Estimates, from a fitted model

Columns: ML-estimated shear modulus [GPa]; ML-estimated thermal conductivity [W m⁻¹ K⁻¹]; ML-estimated Debye temperature [K]; ML-estimated ΔH_f [eV/atom]
C0.03Si0.97O2: 44.6, 4.8, 580, -3.09
F8MgPtZn: 28.8, 2.0, 330, -2.37
Ca2H9K2LiNi: 23.9, 2.5, 440, -0.43
Ca2MnO8S2: 32.1, 2.2, 430, -2.42
Cu4InY: 51, 2.4, 320, -0.31
Sm5GeSn2: 37.9, 1.2, 230, -0.84
Al0.4Ga0.4Co6.32W0.88: 93, 17, 440, -0.08
Al8HfO4: 72, 8.0, 510, -1.64